These calculated values have been blurred a little, so none is exact.

For the activation energy for diffusion (Ea) for the Re–vacancy pair moving on the Ru sublattice in hcp ruthenium metal, the approximate r²SCAN value is 4.71 eV.
Going by approximate r²SCAN, the activation energy for diffusion (Ea) for the Ru–vacancy pair moving on the Au sublattice in fcc gold should be 1.34 eV.
System: Ag migration by the vacancy mechanism in Au (Fm-3m, fcc, on Au's site, paired with a vacancy of Au); functional: approximate r²SCAN; activation energy for diffusion (Ea): about 1.4 eV.
With the approximate r²SCAN functional, the activation energy for diffusion (Ea) for Sn migration by the vacancy mechanism in W (Im-3m, bcc, on W's site, paired with a vacancy of W) works out to 5.43 eV.
Entry for W migration by the vacancy mechanism in Pt (Fm-3m, fcc, on Pt's site, paired with a vacancy of Pt): approximate r²SCAN activation energy for diffusion (Ea) = about 3.2 eV.
The approximate r²SCAN number for the activation energy for diffusion (Ea) of Zr migration by the vacancy mechanism in Ni (Fm-3m, fcc, on Ni's site, paired with a vacancy of Ni) is about 2.64 eV.
For the Ni–vacancy pair moving on the Mo sublattice in bcc molybdenum, we find the approximate r²SCAN activation energy for diffusion (Ea) to be about 4.44 eV.
For the vanadium–vacancy pair moving on the Nb sublattice in bcc niobium metal, the activation energy for diffusion (Ea) expected from approximate r²SCAN is 3.49 eV.
